Estimates for ideal, clean interfaces

Hf(10-10) [P63/mmc]/Ti2GaN(10-11) [P63/mmc] interface / surrogate r2SCAN+rVV10 / work of separation (WoS) 3.62 J/m^2
NbAs2(001) [C2/m]/Ag2MoO4(110) [Fd-3m] interface / surrogate r2SCAN+rVV10 (remark: this method failed a lab check: work of separation) / work of separation (WoS) 2.45 J/m^2
SmSF(001) [P4/nmm]/Ba2BiSbO6(01-12) [R-3] interface / surrogate r2SCAN+rVV10 / work of separation (WoS) 0.57 J/m^2
TaN(10-10) [P-6m2]/Li2PdO2(011) [Immm] interface / surrogate r2SCAN+rVV10 (remark: this method failed a lab check: work of separation) / work of separation (WoS) 0.78 J/m^2